InGaAs (In content 93.75%)/InAsP (P content 93.75%) heterojunction, (001) orientation, at the in-plane lattice constant of InP by ML-HSE06 with spin–orbit coupling (remark: this method failed a lab check) -> conduction band lineup (second layer measured from the first layer) 0.4 eV
In0.0625Ga0.9375As0.75P0.25/Si0.21875Ge0.75Sn0.03125 heterojunction, (001) orientation, at the in-plane lattice constant of Al0.625Ga0.375As by ML-HSE06 with spin–orbit coupling (remark: this method failed a lab check) -> conduction band lineup (second layer measured from the first layer) 0.0 eV
InAsP (P content 81.25%)/InAlAs (In content 25%) heterojunction, (110) orientation, at the in-plane lattice constant of GaAs by ML-HSE06 with spin–orbit coupling (remark: this method failed a lab check) -> conduction band lineup (second layer measured from the first layer) 0.3 eV
In0.8125Al0.1875As/In0.25Ga0.75As on InAs(001) by ML-HSE06 with spin–orbit coupling (remark: this method failed a lab check) -> conduction band lineup (second layer measured from the first layer) -0.1 eV
InAsSb (Sb content 6.25%)/AlGaSb (Al content 43.75%) heterojunction, (110) orientation, at the in-plane lattice constant of GaSb by ML-HSE06 with spin–orbit coupling (remark: this method failed a lab check) -> conduction band lineup (second layer measured from the first layer) 1.3 eV
ZnS0.25Se0.25Te0.5/Zn0.6875Mg0.3125S0.0625Se0.9375 heterojunction, (001) orientation, at the in-plane lattice constant of GaP by ML-HSE06 with spin–orbit coupling (remark: this method failed a lab check) -> conduction band lineup (second layer measured from the first layer) -0.1 eV
AlAsP (P content 31.25%)/InP heterojunction, (110) orientation, at the in-plane lattice constant of Ge by ML-HSE06 with spin–orbit coupling (remark: this method failed a lab check) -> conduction band lineup (second layer measured from the first layer) -0.2 eV
AlGaAs (Al content 6.25%)/ZnSSe (Se content 62.5%) heterojunction, (110) orientation, at the in-plane lattice constant of InP by ML-HSE06 with spin–orbit coupling (remark: this method failed a lab check) -> conduction band lineup (second layer measured from the first layer) 0.2 eV